Output of a DFT surrogate for possibly hypothetical materials (not calculations):

* F10RuScSrY (P3m1), F monovacancy: ML-DD-RSH-CAM (remark: further charges may be stable) acceptor ionization energy (0/1−) 5.02 eV
* monoclinic Nb2Se3 (10-1)/tetragonal InGaP2 (100) [zincblende (110)]: ML-r²SCAN+rVV10 (remark: this method failed a lab check) interfacial work of separation 0.39 J/m2
* Zn2SnO4 (Pnma): ML-DFT (r2SCAN) electron effective mass 0.28 m0
* P63/mmc BaNiO3(10-10) on R-3m B13C2(0001): ML-r²SCAN+rVV10 (remark: this method failed a lab check) interfacial work of separation 2.90 J/m2
* Se4SnTl2Zn (I-42m), (110) surface: ML-DFT (r2SCAN) E_vac − E_VBM 4.68 eV
* hexagonal WC (10-10) contact to tetragonal GeO2 (100): ML-r²SCAN+rVV10 with HSE06 band edges (remark: this method failed a lab check) n-SBH 0.55 eV
* CuPd (110) in contact with Al2O3 (0001) (corundum type): ML-r²SCAN+rVV10 (remark: this method failed a lab check) interfacial work of separation 1.37 J/m2
* Cr2HfPt9 (P4/mmm): ML-DFT (r2SCAN) ρ(300 K) 27.2 uOhm cm